Surrogate-model predictions

Within ML-predicted HSE06, the carbon–niobium complex (C_N–Nb_Ga) in wurtzite GaN [P6₃mc, No. 186] is found to have a binding energy (positive if they attract) (C_N(-1) + Nb_Ga(+2) → C_N–Nb_Ga(+1)) of 1.5 eV.
The beryllium–beryllium complex (Be_Hf–Be_Hf) in polar orthorhombic HfO₂ [Pca2₁, No. 29] was studied in ML-estimated HSE06, where its binding energy (positive if they attract) (Be_Hf(-2) + Be_Hf(-2) → Be_Hf–Be_Hf(-4)) equals -0.24 eV.
Within ML-estimated HSE06, the carbon–oxygen complex (C_O–Oᵢ) in baddeleyite (O₂Zr) is found to have a binding energy (positive if they attract) (C_O(+2) + O_i(-2) → C_O–O_i(0)) of 2.96 eV.
Within ML-predicted HSE06, the calcium–lithium complex (Ca_Si–Liᵢ) in Si-I is found to have a binding energy (positive if they attract) (between neutral defects) of 1.4 eV.
The chlorine–fluorine complex (Clᵢ–Fᵢ) in 4H-CSi was studied in ML-HSE06, where its binding energy (positive if they attract) (Cl_i(+1) + F_i(+1) → Cl_i–F_i(+2)) equals 0.62 eV.
Within ML-predicted HSE06, the lutetium–vacancy complex (Lu_Si–V_O) in low quartz (O₂Si) is found to have a binding energy (positive if they attract) (Lu_Si(-1) + v_O(0) → Lu_Si–v_O(-1)) of 0.7 eV.
Within estimated HSE06, the fluorine–nickel complex (F_O–Niᵢ) in cubic In₂O₃ is found to have a binding energy (positive if they attract) (F_O(+1) + Ni_i(+1) → F_O–Ni_i(+2)) of -0.4 eV.